Every entry in this file is a machine-learned estimate of what the listed functional would return, not a calculated or measured result. Some random noise has been added.

Checked the ML-HSE cluster binding energy (isolated neutral vacancy and dopants minus the neutral cluster) for a vacancy decorated with two N and one Se on adjacent substitutional sites in diamond-cubic Ge (Fd-3m) and got 5.52 eV.
Going by ML-HSE, the E$_{b}$ for neutral pair from neutral constituents (> 0 is attractive) for the $\mathrm{Nb_{i}}$-$\mathrm{Co_{i}}$ associate in diamond-cubic Ge should be about 1.06 eV.
Here the E_b (positive means attraction) for neutral pair from neutral constituents for a pair made of Ag replacing Ge and interstitial F in zinc-blende SiGe (an ordered alloy) is given by ML-HSE as 1.2 eV.
The short answer is that the ML-HSE binding energy of the complex (isolated defects minus complex) for neutral defects for Zr on Ge's site next to interstitial Ag in zinc-blende SiGe (F-43m, an ordered alloy) is 2.61 eV.
Estimated cumulative binding energy for a vacant site bordered by one N and two In in substitutional positions in α-germanium (remark: all defects neutral) (ML-HSE): 3.8 eV.
Our ML-HSE estimate of the binding energy of the complex for neutral pair from neutral constituents (positive = bound) for Ca substituting for Si next to interstitial Cr (Ca_Si–Cr_i) in zincblende Si0.5Ge0.5 (compositionally ordered alloy) is 2.0 eV.
As for Ga on Ge's site next to interstitial Na in zinc-blende SiGe (F-43m, an ordered alloy), the pair binding energy (neutral pair from neutral constituents, positive if bound) with ML-HSE comes out at 1.6 eV.
Using ML-HSE, we find that the overall cluster binding energy (all species neutral, positive when more stable than the fully separated parts) for a vacancy whose nearest neighbours include three Be and one Ga in Si is about 5.7 eV.
If ML-HSE is used for a vacancy of Ge next to Mo on Ge's site in diamond-cubic Ge (Fd-3m), the resulting Eb for neutral pair from neutral constituents (energy cost of separating the pair) is 1.70 eV.
System: Sc on Si's site next to interstitial W in zinc-blende SiGe (F-43m, an ordered alloy); functional: ML-HSE; binding energy (positive if they attract) (between neutral defects): 1.5 eV.
For the total association energy (energy released when the vacancy and all dopants come together, all species neutral) for a vacancy decorated with three C and one Be on adjacent substitutional sites in germanium, the ML-HSE value is about 1.1 eV.
The ML-HSE binding energy of the complex (energy cost of separating the pair) for neutral pair from neutral constituents for the Zr-Ba pair (Zr_Si–Ba_Si) in zinc-blende Si₀.₅Ge₀.₅ (#216, alloy with ordered site occupancy) is about 0.99 eV.
The entry for As on the Ge site next to Cr on the Si site in zincblende SiGe (ordered alloy structure) records the ML-HSE complex binding energy (energy cost of separating the pair) for neutral defects as 2.16 eV.
For Br on Ge's site next to interstitial Hf in zinc-blende SiGe (F-43m, an ordered alloy), the ML-HSE pairing energy for neutral pair from neutral constituents (> 0 is attractive) is about 2.61 eV.
The ML-HSE prediction for the binding energy (positive if they attract) (between neutral defects) of La on Si's site next to interstitial Ru in diamond cubic Si (Fd-3m) is about 2.58 eV.
For the binding energy of the added interstitial of a single NV defect in diamond-cubic Ge (Fd-3m) with one lithium atom in an interstitial position attached (remark: all defects neutral), ML-HSE yields about 2.4 eV.
